These calculated values have been blurred a little, so none is exact.

Method: approximate HSE06; property: binding energy of the complex (E$_{F}$ at the CBM, positive if bound); structure: a zinc-on-gallium substitution adjacent to a zinc-on-gallium substitution in β-gallia (C2/m); value: about -0.46 eV.
Approximate HSE06 | the sodium interstitial in α-quartz silicon dioxide (P3$_{2}$21) (remark: the host may rearrange around Na_i(-1)) | metastable trap depth E$_{c}$ − E$_{t}$ (−1/0) | about 1.7 eV
Using approximate r2SCAN+rVV10, we find that the interfacial work of separation for PtSi (011)/Au (111) is 1.51 J/m2.
When vacancy-assisted diffusion of substitutional platinum on cobalt sites in hcp cobalt is treated with approximate r2SCAN, the activation energy for diffusion (E$_{a}$) is 2.48 eV.
For a system consisting of AlAs$_{1-x}$Sb$_{x}$ (x = 0.25)/AlAs, (001) orientation, at the in-plane lattice constant of GaAs$_{0.8125}$P$_{0.1875}$, the approximate HSE06 + spin-orbit coupling conduction-band offset (AlAs minus AlAs$_{0.75}$Sb$_{0.25}$) is 0.2 eV.
The approximate r2SCAN functional places the binding energy of the complex (Lu$_{Hf}^{-1}$ + Zr$_{Hf}^{0}$ ⇌ (Lu$_{Hf}$–Zr$_{Hf}$)$^{-1}$, positive if bound) for a lutetium-on-hafnium substitution adjacent to a zirconium-on-hafnium substitution in m-hafnium dioxide at -0.05 eV.
Q: What is the approximate r2SCAN rigid work of separation for a Pd/a-Al$_{2}$O$_{3}$ gate stack (remark: a learned potential made the glass)? A: about 0.69 J/m2.
Note on vacancy-assisted diffusion of substitutional ruthenium on tungsten sites in bcc tungsten: maximum saddle-point energy of jumps in which the solute moves with approximate r2SCAN is 1.68 eV.
For the [0 1 0] migration barrier of Ag migration by the interstitial mechanism in YF3 (Pnma, orthorhombic, charge +1), approximate r2SCAN yields 0.41 eV.
The entry for C on N's site next to a vacancy of N in Si2N2O (Cmc21) (remark: C_N–v_N(+1) can rearrange into a lower defect; C_N–v_N(0) can rearrange into a lower defect; C_N–v_N can rearrange into a lower defect) records the approximate r2SCAN trap level E$_{t}$ − E$_{v}$ (0/+1) as 1.2 eV.
Estimated hole barrier height for monolayer PtS2 on Ti(11-20) (remark: the sheet didn't stay whole; this method failed a lab check: a barrier's change between two contacts, against spectra) (approximate r2SCAN+rVV10 with HSE06 band edges): 0.39 eV.
According to approximate r2SCAN, the energy barrier for three-dimensional migration for Sn migration by the vacancy mechanism in TiO2 (I41/amd, anatase, on Ti's site, paired with a vacancy of Ti, charge -4) (remark: The r2SCAN search in 96 sites also met a path whose top is at only about 2.1 eV) equals about 2.4 eV.
For the 2D heterostructure InSe/WSe$_{2}$ (remark: this method failed a lab check: barrier for holes), the valence-band offset (WSe$_{2}$ minus InSe) expected from approximate r2SCAN+rVV10 with HSE06 band edges is about 1.46 eV.
If approximate HSE06 + spin-orbit coupling is used for sample 3 of silicon contacted by amorphous Ti$_{0.50}$Si$_{0.50}$ with the Si atom at site 2 of plane 2 (adjacent to 1 Ti and 4 Si) replaced by Se, the resulting change in electron Schottky barrier height is about -0.1 eV.
The approximate r2SCAN functional places the ΔG$_{seg}$ at grain boundaries for the Ag(B) alloy at 900 K at 0.0 eV.
The approximate r2SCAN result for the rigid work of separation of crystalline TiC on amorphous HfO2 with 4.5 O/nm² between them (remark: a learned potential made the glass) is about 3.75 J/m2.
Within approximate HSE06, the energy barrier for three-dimensional migration for interstitial calcium diffusion in zinc-blende ZnSe (q=+2) comes to about 1.35 eV.
For Ni (111) bonded to SrF$_{2}$ (110), the electron barrier height at the approximate r2SCAN+rVV10 with HSE06 band edges level of theory is 4.06 eV.
